V in Mo at 550 K was studied in ML-r²SCAN, where its free energy of grain boundary segregation equals -0.02 eV.
Hg in hcp Co at 700 K was studied in ML-r²SCAN, where its free energy of grain boundary segregation equals -0.63 eV.
Within ML-r²SCAN, Ca-doped Ta at 800 K is found to have a free energy of grain boundary segregation of -1.16 eV.
Br-doped Pt at 550 K was studied in ML-r²SCAN, where its free energy of grain boundary segregation equals -1.01 eV.
Zr-doped Mo at 600 K was studied in ML-r²SCAN, where its free energy of grain boundary segregation equals -0.62 eV.
Within ML-r²SCAN, As-doped Au at 650 K is found to have a free energy of grain boundary segregation of -0.38 eV.
Within ML-r²SCAN, Sn in Cu at 400 K is found to have a free energy of grain boundary segregation of -0.63 eV.
Br in an hcp Co matrix (T = 750 K) was studied in ML-r²SCAN, where its free energy of grain boundary segregation equals -1.09 eV.
Within ML-r²SCAN, Li in Ag at 750 K is found to have a free energy of grain boundary segregation of -0.09 eV.
Within ML-r²SCAN, B-doped Ni at 850 K is found to have a free energy of grain boundary segregation of -1.58 eV.
Within ML-r²SCAN, Y in Cu at 700 K is found to have a free energy of grain boundary segregation of -1.42 eV.
Within ML-r²SCAN, N in Co at 550 K is found to have a free energy of grain boundary segregation of -0.64 eV.